{"compound": "β-AlGa0.75In0.25O3/β-In0.5Al1.5O3 (substrate: β-Ga2O3(001))", "method": "an ML model of a dielectric-dependent hybrid+SOC", "remark": "this method failed a lab check", "electron barrier from the first layer into the second [eV]": 0.27}
{"compound": "PbLi3Te3", "space_group": "C2/m", "method": "ML-HSE06", "electronic permittivity": 7.41}